Estimated by a model fitted to DFT

surrogate r²SCAN+rVV10 predicts that Cmcm HfGe2(010) on Pnma SrNbO3(101) has an ideal work of separation (W_sep) of 2.1 J m⁻². surrogate r²SCAN+rVV10 predicts that F4̄3m CuI(110) deposited on Cmcm BaZnOS(010) has an ideal work of separation (W_sep) of 0.25 J m⁻². surrogate r²SCAN+rVV10 gives R3̄m PdCoO₂(011̄2) deposited on P6₃/mmc Ti(0001) an ideal work of separation (W_sep) of 5.13 J m⁻². surrogate r²SCAN+rVV10 predicts that Fm-3m Ni(110) on Pmc21 AlGaN2(100) [wurtzite (11-20)] (remark: this method failed a lab check: work of separation) has an ideal work of separation (W_sep) of 2.39 J m⁻². surrogate r²SCAN+rVV10 predicts that Fm3̄m TiN(100) deposited on Pm3̄m RbAu(110) (remark: this method failed a lab check: work of separation) has an ideal work of separation (W_sep) of 0.73 J m⁻². surrogate r²SCAN+rVV10 gives Pbcn Mo₂C(101) deposited on I4̄2d CdSnAs₂(101) (remark: this method failed a lab check: work of separation) an ideal work of separation (W_sep) of 2.64 J m⁻². surrogate r²SCAN+rVV10 gives C2/m Al₂O₃(100) deposited on I4/mmm Ba₂PbO₄(112) an ideal work of separation (W_sep) of 0.89 J m⁻². surrogate r²SCAN+rVV10 gives P3̄m1 Ta₂C(101̄0) deposited on P2/c ZnWO₄(010) (remark: this method failed a lab check: work of separation) an ideal work of separation (W_sep) of 2.67 J m⁻². surrogate r²SCAN+rVV10 gives P2₁/c BaO₂H₂(001) deposited on R3̄m NaLuS₂(0001) an ideal work of separation (W_sep) of 0.96 J m⁻². surrogate r²SCAN+rVV10 gives Im3̄m Ta(110) deposited on P6₃/mmc Mg(101̄1) an ideal work of separation (W_sep) of 2.58 J m⁻². surrogate r²SCAN+rVV10 predicts that P3̄m1 ZrTe₂(0001) deposited on Fm3̄m ScSe(100) has an ideal work of separation (W_sep) of 0.58 J m⁻². surrogate r²SCAN+rVV10 predicts that Pm-3m VTc(110) on P42/mnm RuO2(110) has an ideal work of separation (W_sep) of 4.39 J m⁻².